{"formula": "tetragonal AgAuTe₂", "sg": "P4/mmm", "xc": "ML-r²SCAN", "bulk over shear modulus": 3.67}